## ordered Cd1.5Zn3.5Br8 [Pm], neutral cadmium vacancy, Cd-rich
ML-r²SCAN+rVV10 results
formation energy: 0.02 eV

## NaNb2PS10 [C2/c], sulfur-on-niobium antisite defect, at the chemical potential limit most favorable to the defect
ML-r²SCAN+rVV10 with HSE06 band edges results
remark: further charges may be stable
midgap formation energy: 1.05 eV

## melt-quenched amorphous MgO–SiO2 (55 mol% MgO, 45 mol% SiO2)
ML-r2SCAN results
remark: a learned potential made the glass
estimated band gap including tail states: 4.22 eV

## La2Si2O7 [Pnma]
ML-HSE06 results
high-frequency dielectric constant: 3.12

## Ba2Na3BiTe3S3 [P213]
ML-r2SCAN results
high-frequency dielectric constant: 6.62

## melt-quenched amorphous Ta2O5–Nb2O5–Ga2O3 (40 mol% Ta2O5, 35 mol% Nb2O5, 25 mol% Ga2O3)
ML-r²SCAN+rVV10 results
remark: a learned potential made the glass
dens.: 5.72 g cm⁻³

## cubic AlAs(110) on orthorhombic Sr3As4(010)
ML-r²SCAN+rVV10 results
remark: this method failed a lab check
ideal work of separation: 0.72 J/m^2

## Co5Rh4 [C2/m]
ML-r2SCAN results
estimated energy gap: 0.00 eV

## BaHf0.25Ti0.75O3/LaAl0.25Sc0.75O3 heterostructure on BaTiO3(001)
an ML model of a dielectric-dependent hybrid + SOC results
remark: this method failed a lab check
VBO (first layer − the second layer): 0.00 eV

## NaCa3TcAgF12 [R-3m]
ML-r2SCAN results
m_h*: 19.8 m_0

## Zr2CuAs [P21/m], (100) surface
ML-RPBE results
H adsorption energy (RPBE): -0.47 eV

## AgMgInF6 [C2/c]
ML-HSE06 results
estimated energy gap: 3.87 eV

## melt-quenched amorphous GeO2–ZrO2–ZnO–Bi2O3 (69.4 mol% GeO2, 20.4 mol% ZrO2, 8.2 mol% ZnO, 2 mol% Bi2O3)
ML-r2SCAN results
remark: a learned potential made the glass
static relative permittivity ε_r: 10.0

## GdRh2GaAs [P4/nmm]
ML-r2SCAN results
estimated energy gap: 0.00 eV

## Rb2NaAlP2 [Ibam], (001) surface, from the bulk band edges
ML-HSE06 results
ionisation energy: 1.84 eV

## Mn3Ti3S8 [R-3m]
ML-r2SCAN results
ħω_p: 1.34 eV